Properties predicted by machine learning (not calculations):

Fe8CuAg3Mo6W3 (P4/mmm) by ML-DFT-r2SCAN => smallest principal Drude plasma energy ħω_p 1.68 eV
La2Pd6Ge (R-3m, rhombohedral) by ML-DFT-r2SCAN => smallest principal Drude plasma energy ħω_p 3.31 eV
Ta2Ti4V6Sn3Mo3 (P6_3/mmc, hexagonal) by ML-DFT-r2SCAN => smallest principal Drude plasma energy ħω_p 1.74 eV
Ag5Mn (Cmmm) by ML-DFT-r2SCAN => smallest principal Drude plasma energy ħω_p 6.80 eV
Ba6Zn5 (P6/mmm) by ML-DFT-r2SCAN => smallest principal Drude plasma energy ħω_p 2.05 eV
SrYHf5Sn (P4/mmm, tetragonal) by ML-DFT-r2SCAN => smallest principal Drude plasma energy ħω_p 1.54 eV
Bi2RhSe6 (C2/m) by ML-r2SCAN+rVV10 => smallest principal Drude plasma energy ħω_p 1.12 eV
V2Ir2Ag (P4/mbm, tetragonal) by ML-DFT-r2SCAN => smallest principal Drude plasma energy ħω_p 3.18 eV
Rh2CuGa (P4/mmm, tetragonal) by ML-DFT-r2SCAN => smallest principal Drude plasma energy ħω_p 4.83 eV
BaAgZn11 (C2/m, monoclinic) by ML-DFT-r2SCAN => smallest principal Drude plasma energy ħω_p 4.78 eV
Ca16Mn7Zn8Ga16Mo (I-4m2) by ML-DFT-r2SCAN => smallest principal Drude plasma energy ħω_p 1.10 eV
Sc2RuZnB (C2/m, monoclinic) by ML-DFT-r2SCAN => smallest principal Drude plasma energy ħω_p 2.45 eV